Estimates, from a fitted model

# ML-estimated refractive index; ML-estimated volume per atom [Å^3]; ML-estimated bandgap [eV]
Al5In3O12 is 1.85 10.36 4.81
Hf2H8TeCl6 is 1.88 19.29 3.12
Rb2Co1.4Mg0.6Cr3O12 is 1.97 15.73 1.50
ZnNa3C2ClO6 (#203) is 1.53 13.58 5.42
VTiRbO5 (#33) is 2.04 14.77 2.47
NaPS3 is 2.04 23.3 2.83
Sr2Ga2Se0.4S4.6 is 2.22 23.9 3.26
Ni3Te2WO10 is 2.22 12.22 2.97
AgLiSO4 is 1.64 12.25 4.83
WZn2Cl2O3 (#56) is 1.90 18.39 3.45
Mg3Tl2O6 is 2.14 11.98 2.65
Fe0.63Pb0.07Mg0.2Mn0.1O2H2 is 1.78 8.53 2.79
FeMnCa3O6 is 2.14 12.04 1.67
Rb2CuBr4H4S2 (#136) is 1.79 23.0 2.70
BaHF3 is 1.43 14.85 9.57
Ca2BeP2H4O10 is 1.62 9.82 7.58
SrH4SO6 is 1.54 10.72 7.60
Er4ZrSe4O4 is 2.62 18.60 1.28
Mg0.056Hf0.056Al0.8791In0.0089N is 2.16 10.89 5.31
CdCl3H4P is 1.76 17.48 4.70
PBrO is 1.87 24.0 4.01
Cr2Mg3Ge3O12 is 1.90 10.39 3.49
Ho2Fe2MoP2O14 is 1.95 12.41 2.41
Zn7Si3O12F2 is 1.70 11.85 5.43
PbTi0.71Hf0.29O3 is 2.51 13.22 3.78
Ag2HfF2Se2O6 is 1.93 14.08 3.20
Ba0.2CuHg0.933O4.16Sr1.8 (#123) is 2.43 15.45 1.56
LuScO3 is 2.08 12.04 5.90
NaIO7H6 is 1.56 9.92 4.11
Zn3Mg4Se7 (#225) is 2.66 20.5 3.06
Rb2Se3I4O20 is 1.85 16.09 3.80
C2 Sr2Ti2GeIrO10 is 2.11 12.62 2.21